Surrogate-model predictions

HfO2 in Pca21, Be on Hf's site next to Zr on Hf's site | surrogate HSE06 | binding energy (positive means attraction) for Fermi energy at the conduction band edge: -0.29 eV
c-In$_2$O$_3$, Si on the In site next to S on the O site | ML-HSE06 | binding energy (positive means attraction) for (S$_\text{O}$–Si$_\text{In}$)$^{+7}$ from S$_\text{O}^{+6}$ + Si$_\text{In}^{+1}$: -0.03 eV
wurtzite ZnO in #186, interstitial Fe atom next to Li on the Zn site | ML-estimated HSE06 | binding energy (positive means attraction) for (Li$_\text{Zn}$–Fe$_\text{i}$)$^{+1}$ from Li$_\text{Zn}^{-1}$ + Fe$_\text{i}^{+2}$: 1.81 eV
4H-SiC in #186, Si vacancy next to P on the C site | ML-estimated HSE06 | binding energy (positive means attraction) for (P$_\text{C}$–V$_\text{Si}$)$^{-2}$ from P$_\text{C}^{+1}$ + V$_\text{Si}^{-3}$: 3.43 eV
monoclinic ZrO2 in P21/c, Cl on O's site next to interstitial vanadium (V, which isn't a vacancy) | ML-estimated HSE06 | binding energy (positive means attraction) for (Cl$_\text{O}$–vanadium$_\text{i}$)$^{-1}$ from Cl$_\text{O}^{0}$ + vanadium$_\text{i}^{-1}$: 0.68 eV
diamond (C), interstitial H atom next to an interstitial Cu atom | surrogate HSE06 | binding energy (positive means attraction) for neutral pair from neutral constituents: 2.52 eV
alpha-Al2O3 in R-3c, Hf on Al's site next to Nb on Al's site | ML-estimated HSE06 | binding energy (positive means attraction) for (Hf$_\text{Al}$–Nb$_\text{Al}$)$^{+3}$ from Hf$_\text{Al}^{+1}$ + Nb$_\text{Al}^{+2}$: -0.75 eV
alpha-Ge, Nb substitutional next to a B substitutional | estimated HSE06 | binding energy (positive means attraction) for (B$_\text{Ge}$–Nb$_\text{Ge}$)$^{0}$ from B$_\text{Ge}^{-1}$ + Nb$_\text{Ge}^{+1}$: 0.37 eV
2H-AlN, interstitial Ni atom next to an interstitial Cl atom | ML-predicted HSE06 | binding energy (positive means attraction) for (Cl$_\text{i}$–Ni$_\text{i}$)$^{-1}$ from Cl$_\text{i}^{-1}$ + Ni$_\text{i}^{0}$: 0.56 eV
wurtzite GaN in #186, interstitial Be atom next to Si on the Ga site | ML-HSE06 | binding energy (positive means attraction) for (Si$_\text{Ga}$–Be$_\text{i}$)$^{+3}$ from Si$_\text{Ga}^{+1}$ + Be$_\text{i}^{+2}$: -0.97 eV
alpha-quartz SiO$_2$ in #154, interstitial N atom next to Ag on the Si site | surrogate HSE06 | binding energy (positive means attraction) for (Ag$_\text{Si}$–N$_\text{i}$)$^{+2}$ from Ag$_\text{Si}^{+1}$ + N$_\text{i}^{+1}$: 2.57 eV
A-type La$_2$O$_3$, Sr on the La site next to Be on the La site | ML-HSE06 | binding energy (positive means attraction) for Fermi energy at mid-gap: 0.05 eV
β-Ga$_2$O$_3$ in #12, interstitial C atom next to S on the O site | surrogate HSE06 | binding energy (positive means attraction) for (S$_\text{O}$–C$_\text{i}$)$^{+1}$ from S$_\text{O}^{0}$ + C$_\text{i}^{+1}$: -0.17 eV
anatase (TiO$_2$), Mg on the Ti site next to Lu on the Ti site | ML-predicted HSE06 | binding energy (positive means attraction) for (Lu$_\text{Ti}$–Mg$_\text{Ti}$)$^{-1}$ from Lu$_\text{Ti}^{-1}$ + Mg$_\text{Ti}^{0}$: 0.35 eV
zinc-blende SiGe in #216, Sc on the Si site next to B on the Si site, atomically ordered alloy | ML-predicted HSE06 | binding energy (positive means attraction) for (B$_\text{Si}$–Sc$_\text{Si}$)$^{-2}$ from B$_\text{Si}^{-1}$ + Sc$_\text{Si}^{-1}$: -0.18 eV
CuAu-I ordered GaInAs$_2$ in #115, As self-interstitial next to Ba on the In site, atomically ordered alloy | ML-estimated HSE06 | binding energy (positive means attraction) for (Ba$_\text{In}$–As$_\text{i}$)$^{0}$ from Ba$_\text{In}^{-1}$ + As$_\text{i}^{+1}$: 0.67 eV
zinc-blende GaAs in F-43m, Se on As's site next to Ti on Ga's site | ML-predicted HSE06 | binding energy (positive means attraction) for (Se$_\text{As}$–Ti$_\text{Ga}$)$^{+2}$ from Se$_\text{As}^{+1}$ + Ti$_\text{Ga}^{+1}$: -0.37 eV
ZrSiO4 in I41/amd, Be on Zr's site next to N on O's site | surrogate HSE06 | binding energy (positive means attraction) for Fermi energy at the valence band edge: 3.21 eV
diamond cubic Si, interstitial F atom next to an interstitial Cr atom | ML-HSE06 | binding energy (positive means attraction) for neutral pair from neutral constituents: 1.73 eV